Crystal; Method; Remark; Electron barrier height [eV]
Y (0001) contact to MoSe2 monolayer; ML-r²SCAN+rVV10 with HSE06 band edges; this method failed a lab check; 0.71
monolayer SnO on Nb(110); ML-r²SCAN+rVV10 with HSE06 band edges; this method failed a lab check; 1.61
Sn (101) contact to HfSe2 monolayer; ML-r²SCAN+rVV10 with HSE06 band edges; this method failed a lab check; 0.23
monolayer MoSSe (Se side down) on TiN(100); ML-r²SCAN+rVV10 with HSE06 band edges; this method failed a lab check; 0.26
Td-WTe2 contact to HfS2 monolayer; ML-r²SCAN+rVV10 with HSE06 band edges; this method failed a lab check; 0.24
Cu (110) contact to SnSe2 monolayer; ML-r²SCAN+rVV10 with HSE06 band edges; this method failed a lab check; 0.22
Pd (110) contact to MoS2 monolayer; ML-r²SCAN+rVV10 with HSE06 band edges; this method failed a lab check; 0.91
CoSi2 (110) contact to WSe2 monolayer; ML-r²SCAN+rVV10 with HSE06 band edges; this method failed a lab check; 0.86
Al (110) contact to WSSe monolayer (S side down); ML-r²SCAN+rVV10 with HSE06 band edges; this method failed a lab check; 0.31
RuO2 (110) contact to SnO monolayer; ML-r²SCAN+rVV10 with HSE06 band edges; this method failed a lab check; 2.32
Fe (110) contact to MoTe2 monolayer; ML-r²SCAN+rVV10 with HSE06 band edges; this method failed a lab check; 0.67
monolayer SnO on TaSe2; ML-r²SCAN+rVV10 with HSE06 band edges; this method failed a lab check; 3.06